1. two-layer CdBi2O4: ML-r2SCAN+rVV10 (remark: this method failed a lab check) W_sep 0.451 J m⁻²
2. RuAl(110) in contact with anti-anatase-type Mo2N(100): ML-r2SCAN+rVV10 (remark: this method failed a lab check) ideal work of separation 3.88 J m⁻²
3. O8 Ti1 Zr3 (P-1, No. 2): ML-DFT-HSE06 electronic contribution to the dielectric constant 4.84
4. TiPdGe/CdTe(110): ML-DFT-r2SCAN interfacial energy γ 0.81 J m⁻²
5. N6 Ti3 W1 (Cmc2_1, No. 36): ML-DFT-r2SCAN elastic shear modulus 84 GPa
6. Hf1 O4 Sr2 (P4_2/ncm, No. 138), Nb_Hf: an ML model of the study of a defect (r2SCAN, against HSE06's band edges, with one trapped carrier's self-interaction removed) (remark: further charges may be stable) defect formation energy at mid-gap under the most favorable growth conditions -0.18 eV
7. P3121 Te(10-10) on F-43m InP(110): ML-r2SCAN+rVV10 (remark: this method failed a lab check) ideal work of separation 0.51 J m⁻²
8. N in Al at 800 K: ML-DFT-r2SCAN Gibbs energy of GB segregation -0.32 eV
9. cubic RhSi(110)/cubic LaPd3(100) junction: ML-r2SCAN+rVV10 (remark: this method failed a lab check) ideal work of separation 3.47 J m⁻²
10. Sr9Ca3Si3GeO4 (Pnma): ML-DFT-r2SCAN isotopically pure average lattice thermal conductivity at 300 K (r2SCAN, BTE) 1.64 W/(m·K)
11. a-Zn0.52Si0.48O1.17N0.207: ML-DFT-r2SCAN (remark: a learned potential made the glass) ε(0) 8.4
12. I4/mcm W2B(101) on Pnma SrHfO3(010): ML-r2SCAN+rVV10 with HSE06 band edges (remark: this method failed a lab check) electron barrier height 2.12 eV
13. Si0.75Ge0.21875Sn0.03125–Ge heterointerface, pseudomorphic on Ge(110): ML-HSE06 with spin–orbit coupling (remark: this method failed a lab check) conduction band step from Si0.75Ge0.21875Sn0.03125 to Ge 0.28 eV
14. Na2 Se3 Sn1 Te1 Zn1 (Cm, No. 8): ML-r2SCAN+rVV10 (remark: without LO-TO splitting) maximum zone-center phonon frequency (no LO-TO splitting) 250 cm-1
15. β-(Al0.125Ga0.875)2O3–β-Al1.25In0.25Ga0.5O3 heterointerface, pseudomorphic on β-Al0.5Ga1.5O3(−201): an ML model of a dielectric-dependent hybrid with spin–orbit coupling (remark: this method failed a lab check) conduction band step from β-Al0.25Ga1.75O3 to β-Al1.25In0.25Ga0.5O3 0.58 eV
16. cubic V3Sb(111) contact to rhombohedral LiCoO2(10-14): ML-r2SCAN+rVV10 with HSE06 band edges (remark: this method failed a lab check) electron barrier height 1.43 eV
17. amorphous Ge25W9Te66: ML-r2SCAN with HSE06's shift (remark: a learned potential made the glass; this method failed a lab check) estimated Tauc-plot optical bandgap 0.65 eV
18. Ba1 Cu1 La3 (I4mm, No. 107): ML-DFT-r2SCAN elastic shear modulus 11.8 GPa
19. tetragonal MnO2(100)/cubic OsSi(110) junction: ML-r2SCAN+rVV10 (remark: this method failed a lab check) ideal work of separation 3.07 J m⁻²
20. PtGa2/CdSe(000-1): ML-DFT-r2SCAN interfacial energy γ 0.63 J m⁻²
21. As1 Er1 Pd1 (F-43m, No. 216): ML-DFT-r2SCAN (remark: 4f levels left out) estimated bandgap 0.13 eV
22. cubic Ar(110) on a tetragonal PrOI(001) substrate, lattice match 2: ML-r2SCAN+rVV10 with HSE06 band edges (remark: 4f levels left out) valence band step from PrOI to Ar -4.36 eV
23. β-Al0.75In0.5Ga0.75O3–β-Ga2O3 heterointerface, pseudomorphic on β-Al0.75In0.5Ga0.75O3(001): an ML model of a dielectric-dependent hybrid with spin–orbit coupling (remark: this method failed a lab check) conduction band step from β-Al0.75In0.5Ga0.75O3 to β-Ga2O3 -0.15 eV
24. Ba1 Mg2 O3(010) surface (Pmmn, No. 59): ML-r2SCAN+rVV10 VBM depth below vacuum 4.08 eV
25. two-layer Mo6AgTe6: ML-r2SCAN+rVV10 (remark: this method failed a lab check) W_sep 0.348 J m⁻²
26. ZnO (P63mc), Li on Zn's site: an ML model of the study of a defect (r2SCAN, against HSE06's band edges, with one trapped carrier's self-interaction removed) (remark: further charges may be stable) defect formation energy at mid-gap under the most favorable growth conditions 0.77 eV
27. C1 O2 (Pa-3, No. 205), As_O: an ML model of the study of a defect (r2SCAN+rVV10, against HSE06's band edges) (remark: further charges may be stable) defect formation energy at mid-gap under the most favorable growth conditions 4.10 eV
28. Al1 Na1 S2 (I-42d, No. 122): ML-DFT-HSE06 estimated bandgap 4.71 eV
29. Al2 K4 Se5 (Pna2_1, No. 33): ML-r2SCAN+rVV10 electron band mass 0.32 m_0
30. C1 N1 Ta2 W2 (P1, No. 1): ML-DFT-r2SCAN formation energy from the elements -0.57 eV atom⁻¹
31. La4 Li1 Te3(121) surface (P2/c, No. 13): ML-r2SCAN+rVV10 surface energy per unit area 0.67 J m⁻²
32. Bi2 Mn1 O6 Zn1 (R3, No. 146), absolute temperature 300 K: ML-r2SCAN+U κL (isotopically pure) 2.70 W/(m·K)